Machine-learning estimates for known or invented materials (not first-principles results).

B0.61C0.39 glass (ρ = 1.886 g/cm³) was studied in ML-r2SCAN+rVV10 (remark: a learned potential made the glass), where its elastic modulus equals 201 GPa. Within ML-r²SCAN, Co0.73Si0.18B0.09 glass (remark: a learned potential made the glass; the modulus is about 15% above a fully relaxed glass's) is found to have an elastic modulus of 175 GPa. amorphous Ti55Mo45 was studied in ML-r²SCAN (remark: a learned potential made the glass; the modulus is about 15% above a fully relaxed glass's), where its elastic modulus equals 105 GPa. HfSiZrOx glass (Hf:Si:Zr = 53:26:21) was studied in ML-r2SCAN+rVV10 (remark: a learned potential made the glass), where its elastic modulus equals 120 GPa. Within ML-r2SCAN+rVV10, amorphous Zr26Al31Ti34Se9 (remark: a learned potential made the glass) is found to have an elastic modulus of 111 GPa. Within ML-r2SCAN+rVV10, S0.76Si0.15Ag0.09 glass (remark: a learned potential made the glass) is found to have an elastic modulus of 16.8 GPa. Within ML-r2SCAN+rVV10, zirconium boron oxynitride glass (Zr0.55B0.45O1.183N0.394) (remark: a learned potential made the glass) is found to have an elastic modulus of 116 GPa. Within ML-r2SCAN+rVV10, Ga0.64Si0.18Zn0.1P0.08Ox glass (remark: a learned potential made the glass) is found to have an elastic modulus of 88 GPa. Within ML-r²SCAN, W0.57P0.3Ni0.13 glass (remark: a learned potential made the glass; the modulus is about 15% above a fully relaxed glass's) is found to have an elastic modulus of 206 GPa. Within ML-r2SCAN+rVV10, La0.49Si0.47Ti0.04Ox glass (remark: a learned potential made the glass) is found to have an elastic modulus of 76 GPa. Ta0.36Ca0.29K0.27B0.08Ox glass was studied in ML-r2SCAN+rVV10 (remark: a learned potential made the glass), where its elastic modulus equals 54 GPa. Within ML-r2SCAN+rVV10, Te0.67Y0.17S0.16 glass (remark: a learned potential made the glass) is found to have an elastic modulus of 24.3 GPa. Y0.4N0.39C0.21 glass (ρ = 3.157 g/cm³) was studied in ML-r2SCAN+rVV10 (remark: a learned potential made the glass), where its elastic modulus equals 222 GPa. Within ML-r2SCAN+rVV10, tin gallium indium oxide glass (Ga/(Sn+Ga+In) = 0.28, In/(Sn+Ga+In) = 0.1) (remark: a learned potential made the glass) is found to have an elastic modulus of 129 GPa. Within ML-r2SCAN+rVV10, amorphous Ti56Fe44 oxide (remark: a learned potential made the glass) is found to have an elastic modulus of 113 GPa. Ge0.5Sr0.28La0.22Ox glass was studied in ML-r2SCAN+rVV10 (remark: a learned potential made the glass), where its elastic modulus equals 66 GPa.